Surrogate-model predictions

baddeleyite-type HfO2, P on Hf's site next to Ti on Hf's site by ML-predicted HSE06 (remark: shallow levels aren't counted) => thermodynamic +1/0 level above the valence band 3.58 eV
monoclinic ZrO2, O atom at an interstitial site beside interstitial Ni by ML-predicted HSE06 (remark: shallow levels aren't counted) => energy of the +2/0 transition above the valence band top 1.92 eV
alpha-quartz SiO2 (P3221), K on the Si site paired with an extra, interstitial Na atom by ML-HSE06 (remark: shallow levels aren't counted) => transition level above valence band (+2/+1) 0.39 eV
diamond cubic Si (Fd-3m), interstitial hydrogen paired with a sodium interstitial by surrogate HSE06 (remark: shallow levels aren't counted) => +2/0 charge-state transition energy above the VBM 0.14 eV
ZB InP, Cl_P substitution next to a Te atom occupying a P site by ML-estimated HSE06 (remark: shallow levels aren't counted) => location of ε(+3/+1) above the valence band edge 0.82 eV
CuAu-I ordered InGaAs2, single F atom replacing As in the first coordination shell of the P-on-In substitution, an ordered alloy by surrogate HSE06 (remark: shallow levels aren't counted) => ε(+2/+1) − E_V 0.38 eV
2H-WSe2 (P63/mmc), Fe_W-H_i complex by estimated HSE06 (remark: shallow levels aren't counted) => thermodynamic charge transition level (+1/-1) from the valence band 0.57 eV
bixbyite Y2O3, complex of a Te atom occupying an O site and Zn at an Y site by ML-predicted HSE06 (remark: shallow levels aren't counted) => energy of the +3/+1 transition above the valence band top 1.35 eV